Estimated by a model fitted to DFT

At the estimated r²SCAN+rVV10 level, P63/mmc vanadium aluminum carbide (0001) on top of I4/mcm Hf2Ge(101) shows a work of separation W_sep of 3.93 J/m2.